Calculated results with some random noise added

ZrO2 (P21/c), Au migration by the interstitial mechanism, monoclinic, charge +3 by approximate r²SCAN → (1 0 0) in-plane migration barrier 3.6 eV
lanthanum sesquioxide (#164), Coᵢ migration, hexagonal, 1+ charge state, unpaired electrons: 2 by approximate r²SCAN → (0 0 1) in-plane migration barrier 0.85 eV
hafnium(IV) silicate (#141), Hᵢ migration, zircon-type, 1+ charge state by approximate HSE06 → barrier to migration in the [0 0 1] direction 0.35 eV
SrTiO3 (I4/mcm), Li migration by the interstitial mechanism, tetragonal, charge +1 by approximate r²SCAN → E_mig for 3D diffusion 1.08 eV